Output of a DFT surrogate for materials that may not exist:

ML-RPBE predicts that orthorhombic MoV3C(101) in Pnma has a hydrogen adsorption energy calculated with the RPBE functional of -0.8 eV.